A machine-learned model estimated all of the following values to approximate the stated functional; they are not calculations or measurements. Some random noise has been added.

ML-estimated hybrid DFT (HSE06) binding energy (positive if they attract) (between neutral defects) for a defect pair of the Cr interstitial and a Bi-on-Hf substitution in ferroelectric orthorhombic hafnium(IV) oxide: 1.5 eV.
The value we adopt for the ML-estimated DFT (r2SCAN) film-substrate work of separation (including relaxation, with the impurity remaining on the surface where it is more stable) of the Tl(0001)/rock salt-structured TaN(110) stack with a sheet density of 7.3e14 nitrogen atoms per cm² between the layers (remark: not checked against measurements) is 0.3 J/m².
Method: ML-estimated DFT (r2SCAN); property: segregation energy (minimum dopant energy over interface sites minus its energy within the semiconductor); structure: interstitial manganese where LaNi₃ (relaxed from COD 1539220) meets Si(111) (remark: an idealized interface); value: about -2.0 eV.
The ML-estimated DFT (r2SCAN) result for the relaxed separation work of Sn(100) bonded to Mo₂N(101) with 7.9 atoms/nm² of chlorine in between (remark: not checked against measurements) is about 0.2 J/m².
Based on ML-estimated DFT (r2SCAN), the relaxed work of separation (impurity left on the energetically preferred surface) for Bi(0001) deposited over fluorine at a coverage of 2.12 ML on polar orthorhombic hafnia-structured HfO₂(110) (remark: not checked against measurements) is estimated at 1.2 J/m².
When a bromine-for-oxygen substitution neighboring interstitial boron in monoclinic hafnium oxide (P2_1/c) is treated with ML-estimated hybrid DFT (HSE06), the binding energy (positive if they attract) (between neutral defects) is about -1.25 eV.
If ML-estimated hybrid DFT (HSE06) is used for a Pt(In)-Cl(O) pair in bixbyite In₂O₃, the resulting binding energy of the complex (energy released on pairing) for neutral pair from neutral constituents is -0.4 eV.
For the hafnium–vacancy complex (Hf_i–V_Ge) in Ge, the binding energy (energy released on pairing) for neutral defects expected from ML-estimated hybrid DFT (HSE06) is 2.9 eV.
For Pd(111) deposited over 11.5 atoms of magnesium per square nanometre on Zr-terminated ZrB₂(0001) (remark: this method has passed no lab check, and failed one on pairs that react), ML-estimated r²SCAN+rVV10 gives the interfacial work of separation (both surfaces relaxed, impurity retained by the one that binds it more strongly) as 3.39 J/m².
The complex binding energy for neutral pair from neutral constituents (positive = bound) obtained with ML-estimated hybrid DFT (HSE06) for a defect pair of a Bi substitutional on O and a Mg substitutional on Ti in antiferrodistortive O3SrTi is about 1.8 eV.
We report the ML-estimated DFT (r2SCAN) work of separation after relaxation for the Pt(001)/Y₂Si₂O₇(110) junction incorporating a sheet density of 1.4e15 oxygen atoms per cm² (remark: not checked against measurements) as 0.5 J/m².
